Estimated by a model fitted to DFT

1. Pt (111) deposited on LaPd₃ (100): ML-r²SCAN+rVV10 separation work 3.79 J m⁻²
2. P4/mmm CuAu(101) on Pbcn BiVO4(010): ML-r²SCAN+rVV10 (remark: this method failed a lab check: work of separation) separation work 0.78 J m⁻²
3. CoGa (110) deposited on Bi₂SiO₅ (100): ML-r²SCAN+rVV10 (remark: this method failed a lab check: work of separation) separation work 1.23 J m⁻²
4. I4/mcm CoSn2(100) on R-3m Ti5Al2C3(0001): ML-r²SCAN+rVV10 separation work 3.05 J m⁻²
5. MnSb (101̄0) deposited on CuCrO₂ (11̄02): ML-r²SCAN+rVV10 (remark: this method failed a lab check: work of separation) separation work 0.77 J m⁻²
6. hexagonal YSi₂ (101̄0) deposited on PdS₂ (001): ML-r²SCAN+rVV10 (remark: this method failed a lab check: work of separation) separation work 0.8 J m⁻²
7. I-42m Ag2ZnSnS4(001) on Fm-3m KF(100): ML-r²SCAN+rVV10 separation work 0.44 J m⁻²
8. P6/mmm MgB2(10-11) on Pm-3m RuAl(110): ML-r²SCAN+rVV10 separation work 3.7 J m⁻²
9. MoSi₂ (001) with an In (101) overlayer: ML-r²SCAN+rVV10 (remark: this method has passed no lab check, and failed one on pairs that react) ideal work of separation (W_sep) 1.65 J m⁻²
10. LiOH (001) deposited on MgTe₂ (100): ML-r²SCAN+rVV10 separation work 0.19 J m⁻²
11. BaS₃ (101) deposited on AlAs (111)A: ML-r²SCAN+rVV10 separation work 0.68 J m⁻²
12. SrPd₂ (111) deposited on rhombohedral MoS₂ (0001): ML-r²SCAN+rVV10 (remark: this method failed a lab check: work of separation) separation work 1.22 J m⁻²